These calculated values have been blurred a little, so none is exact.

In the approximate r2SCAN with HSE06 band edges description of a PdSn/F-terminated diamond(110) Schottky contact (remark: this method failed its lab check), the hole injection barrier is 4.03 eV.
For a system consisting of F on O's site next to Mo on In's site in bixbyite In2O3 (Ia-3), the approximate HSE06 (3+/2+) level relative to the valence band maximum is about 1.5 eV.
Question: For Al₂O₃ covered by crystalline NbTiC₂, with 7 interfacial O atoms per nm² (remark: a learned potential made the glass), what is the unrelaxed W_ad in approximate r2SCAN? Answer: about 1.9 J/m².
Next is Al- or Ga-site Fe at the Al₀.₂₅Ga₀.₇₅N-on-GaN(0001) interface (2.85×10¹⁴ cm⁻²), where approximate r2SCAN puts the site energy when replacing gallium in the interior of GaN, with the main interface site taken as zero at about 0.05 eV.
The approximate r2SCAN functional places the binding energy E_b ((Ti_Al–Y_Al)[0] formed from Ti_Al[0] + Y_Al[0], positive means attraction) for the titanium-yttrium pair (Ti_Al–Y_Al) in alpha-aluminum oxide (R3̄c, #167) at 0.03 eV.
As for Ni with In in solid solution (550 K), the segregation energy at the most favorable site with approximate r2SCAN comes out at -1.06 eV.
Result for a HfN/GaSb(110) Schottky contact (remark: this method failed a lab check: a barrier's change between two contacts on one III–V crystal; this method failed a lab check: a barrier's change between two nitrides or other such compounds on Si or Ge), approximate r2SCAN with HSE06 band edges level, electron injection barrier: about 0.99 eV.
Here the binding energy E_b (neutral pair from neutral constituents, positive means attraction) for B on Si's site next to interstitial Li in diamond cubic Si (Fd-3m) is given by approximate HSE06 as about 1.58 eV.
